At the ML-r2SCAN with HSE06's shift level, amorphous Si71B29 oxynitride with 15% N (remark: a learned potential made the glass; this method failed a lab check) shows a predicted Tauc optical gap of 6.04 eV. At the ML-DFT (r2SCAN) level, tetragonal GdBiLi2O2S2 in P4mm, tetragonal shows a bulk elastic modulus of 71 GPa. At the ML-DFT (r2SCAN) level, triclinic As13Co2(023) surface in P-1, triclinic shows a WF of 4.94 eV. At the ML-DFT (PBEsol) level, monoclinic Sc5AsSe5 in C2/m, monoclinic shows a bulk resistivity at room temperature of 25.7 micro-ohm cm. At the ML-DFT (LDA) level, cubic zirconium dodecaboride in Fm-3m, cubic shows a modulus of elasticity in shear of 216 GPa. According to ML-r2SCAN on a learned potential's paths, Va_Zr migration in cubic Zr3Si in Pm-3n, cubic (path: the easiest) has an E_mig of 0.47 eV. At the ML-DFT (r2SCAN) level, orthorhombic Sc3CoGaAl2As2 in Amm2, orthorhombic shows a bulk elastic modulus of 109 GPa. According to an ML model of a dielectric-dependent hybrid + SOC, the AgTaO3/BaSn0.25Ge0.75O3 heterojunction on SrTiO3(001) (remark: this method failed a lab check) has a ΔE_c (second layer relative to the first layer) of -2.09 eV. According to ML-DFT (r2SCAN), cubic Ba3PbO in Pm-3m, cubic has a modulus of elasticity in shear of 27.2 GPa. According to ML-DFT (r2SCAN), Ca3Al4O9 in P-1 has a modulus of elasticity in shear of 46.0 GPa. At the ML-hybrid DFT (HSE06) level, Li4BaB2N4 in P-1 shows a predicted electronic band gap of 4.05 eV. According to ML-r2SCAN with HSE06 band edges, ScSb on BP(001) (remark: this method failed a lab check) has an electron injection barrier of 0.90 eV.